Hf21Zr3Ta2Bi6 [I4/mmm] | ML-r²SCAN | ε_2^inter(0.75 eV) 42.8